Hf2TiAl (No. 51), (101) surface | ML-r2SCAN | workfunction 3.84 eV
Hf2Ta2Co4NiTe8 (Ima2), (121) surface | ML-r2SCAN+rVV10 | workfunction 4.51 eV
BiTi8O6 (No. 10), (11-3) surface | ML-r2SCAN | workfunction 3.57 eV
V3As (No. 223), (100) surface | ML-r2SCAN | workfunction 3.82 eV
HfNb5Mo4 (No. 166), (0001) surface | ML-r2SCAN | workfunction 3.58 eV
TiCo9Si5P2 (I-42m), (110) surface | ML-r2SCAN | workfunction 4.86 eV
AuCoTe4 (No. 10), (100) surface | ML-r2SCAN | workfunction 5.08 eV
Zr7Te (No. 63), (010) surface | ML-r2SCAN | workfunction 3.78 eV
Ca2ZrC3 (No. 12), (100) surface | ML-r2SCAN | workfunction 2.87 eV
HfTiB4 (No. 191), (0001) surface | ML-r2SCAN | workfunction 3.99 eV
Ta17Ga3Pd (I-4), (132) surface | ML-r2SCAN+rVV10 | workfunction 4.11 eV
GdPdSi3 (No. 10), (100) surface | ML-RPBE | workfunction 4.05 eV
HfFe (No. 221), (310) surface | ML-r2SCAN | workfunction 3.65 eV
Y2SnTe (No. 63), (010) surface | ML-r2SCAN | workfunction 3.32 eV
CuAuIn4 (P2/m), (21-2) surface | ML-r2SCAN | workfunction 4.13 eV
CaZn2Ge3TePt2 (No. 187), (0001) surface | ML-PBEsol | workfunction 4.53 eV